Surrogate-model predictions

P-3m1 PtTe2(0001) on F-43m AlAs(111)B; ML-estimated r2SCAN+rVV10 (remark: this method failed a lab check: work of separation); ideal work of separation: 0.66 J/m2
hexagonal Dy(0001) with a tetragonal WSi₂(101) overlayer; ML-estimated r2SCAN+rVV10; ideal work of separation: 3.67 J/m2
rhombohedral KSmS₂(0001) with a fcc Al(110) overlayer; ML-estimated r2SCAN+rVV10 (remark: this method failed a lab check: work of separation); ideal work of separation: 0.2 J/m2
P6/mmm LaCu2(0001) on F-43m AlSb(111)A; ML-estimated r2SCAN+rVV10 (remark: this method failed a lab check: work of separation); ideal work of separation: 1.96 J/m2
β-Zr₂N₂S(0001) with a tetragonal ZrS(001) overlayer; ML-estimated r2SCAN+rVV10 (remark: this method failed a lab check: work of separation); ideal work of separation: 0.81 J/m2
cubic ZnGa₂O₄(100) with a tetragonal BaCu₂O₂(001) overlayer; ML-estimated r2SCAN+rVV10; ideal work of separation: 2.14 J/m2
CuAu(101) on ZrO2(100) (polar orthorhombic hafnia structure); ML-estimated r2SCAN+rVV10 (remark: this method failed a lab check: a work of adhesion's change between two substrates); ideal work of separation: 0.92 J/m2
cubic Sr₃SnO(110) with a hcp Os(101̄1) overlayer; ML-estimated r2SCAN+rVV10; ideal work of separation: 1.81 J/m2
orthorhombic Ca₃VN₃(100) with a tetragonal Pd₄Se(001) overlayer; ML-estimated r2SCAN+rVV10 (remark: this method failed a lab check: work of separation); ideal work of separation: 2.02 J/m2
body-centered tetragonal In(110) with a rhombohedral Ti₂O₃(112̄0) overlayer; ML-estimated r2SCAN+rVV10; ideal work of separation: 0.86 J/m2
zinc-blende BeTe(110) with a bcc Li(110) overlayer; ML-estimated r2SCAN+rVV10 (remark: this method failed a lab check: work of separation); ideal work of separation: 0.88 J/m2
half-Heusler LiZnN(110) with a trirutile ZnSb₂O₆(100) overlayer; ML-estimated r2SCAN+rVV10; ideal work of separation: 1.33 J/m2
anti-Ruddlesden–Popper Ca₄Bi₂O(001) with a tetragonal TaO₂(100) overlayer; ML-estimated r2SCAN+rVV10 (remark: this method failed a lab check: work of separation); ideal work of separation: 0.93 J/m2
Cmcm ZrSi(010) on F-43m ZrCoBi(100); ML-estimated r2SCAN+rVV10 (remark: this method failed a lab check: work of separation); ideal work of separation: 2.69 J/m2
chalcopyrite CuInTe₂(110) with a cubic TiRu(110) overlayer; ML-estimated r2SCAN+rVV10 (remark: this method failed a lab check: work of separation); ideal work of separation: 2.21 J/m2
orthorhombic Pd₂B(110) with a hexagonal CuS(0001) overlayer; ML-estimated r2SCAN+rVV10; ideal work of separation: 1.65 J/m2